Estimated by a model fitted to DFT

Q: What does ML-estimated HSE06 give for the Ti-on-Ca substitution in the first coordination shell of a single F vacancy in fluorite CaF2?
A: The binding energy with the Fermi level at the conduction band's bottom is 0.19 eV.

Q: What does ML-HSE06 give for As substituting for O immediately neighbouring S on the O sublattice in corundum (Al2O3)?
A: The binding energy (positive if they attract) (As_O(+2) + S_O(0) → As_O–S_O(+2)) is 1.63 eV.